Learned estimates of DFT results for real and hypothetical materials (not calculations)

The (01-11) facet of Ag2 Ga1 La1 O4 (P-3m1, no. 164) (from the bulk band edges) was studied in ML-DFT-HSE06, where its IP equals 5.22 eV.
The (001) facet of Ag2 Ge1 Se4 Sr1 (I-42m, no. 121) (from the bulk band edges) was studied in ML-r2SCAN+rVV10, where its IP equals 4.79 eV.
The (11-23) facet of Ge1 H2 O10 P2 Si1 (R32, no. 155) (from the bulk band edges) was studied in ML-DFT-r2SCAN, where its IP equals 8.65 eV.
Within ML-DFT-r2SCAN, the (10-1) facet of Ac5 Bi3 S12 (C2/m, no. 12) (from the bulk band edges) is found to have an IP of 5.34 eV.
Within ML-DFT-HSE06, the (105) facet of O10 Sr4 Zr3 (I4/mmm, no. 139) (from the bulk band edges) is found to have an IP of 5.63 eV.
Within ML-DFT-r2SCAN, the (010) surface of Dy2Cu(SO4)2(TeO3)2 (P-1) (from the bulk band edges) (remark: 4f levels left out) is found to have an IP of 6.91 eV.
Within ML-DFT-HSE06, the (100) facet of P10 Ra1 Si7 (P1, no. 1) (from the bulk band edges) is found to have an IP of 5.55 eV.
The (110) facet of Ac1 P8 Si1 Ti1 (Pnma, no. 62) (from the bulk band edges) was studied in ML-DFT-HSE06, where its IP equals 5.14 eV.
The (001) facet of Cd1 Ge1 S4 Zn2 (I-42m, no. 121) (from the bulk band edges) was studied in ML-DFT-r2SCAN, where its IP equals 5.16 eV.
Within ML-DFT-r2SCAN, the (01-12) facet of AgFeO<sub>2</sub> (silver ferrite) (R-3m, no. 166) (from the bulk band edges) is found to have an IP of 5.46 eV.
The (010) facet of indium vanadate-III (from the bulk band edges) was studied in ML-DFT-HSE06, where its IP equals 9.99 eV.
Within ML-r2SCAN+rVV10, the (001) facet of Li1 Rb1 Te2 (P2<sub>1</sub>, no. 4) (from the bulk band edges) is found to have an IP of 3.35 eV.